Output of a DFT surrogate for possibly hypothetical materials (not calculations)

Formula & Space group & Case & Method & Remark & Result \\
\hline
Hf$_5$BeNb$_{10}$Si$_2$Sb$_6$ & C2/m & - & ML-r2SCAN+rVV10 & - & shear elastic modulus 88 GPa \\
Sr$_3$Mg$_2$Cu$_2$As$_4$ & P$\bar{3}$m1 & Ca-for-Mg substitution & ML-DFT-HSE06 & further charges may be stable & (0/-) thermodynamic transition level above the valence band edge 1.2 eV \\
Si$_{0.69}$Al$_{0.27}$Ti$_{0.04}$O$_{1.86}$ glass & - & - & ML-DFT-r2SCAN & a learned potential made the glass & per-atom formation energy -3.0 eV/atom \\
nickelous carbonate & R3c & Ni monovacancy & ML-DFT-HSE06 & further charges may be stable & (0/-) thermodynamic transition level above the valence band edge 1.1 eV \\
Li$_4$O(OH)$_2$ & I4/mmm & - & ML-DFT-r2SCAN & - & predicted energy gap 4.6 eV \\
amorphous ErScO3 on Ge & - & - & ML-r2SCAN with hybrid band edges & a learned potential made the glass; this method failed a lab check; 4f levels left out & ΔE$_c$ (insulator minus the semiconductor) 2.7 eV \\
ordered Zr$_4$Al$_{0.5}$Ga$_{0.5}$ & P4/mmm & - & ML-DFT-r2SCAN & - & formation enthalpy -0.2 eV/atom \\
SrMg$_2$Bi$_2$ (0001) [P$\bar{3}$m1] with a NbAs (103) [I4$_1$md] overlayer & - & - & ML-r2SCAN+rVV10 & this method failed a lab check & work of separation 0.9 J m⁻² \\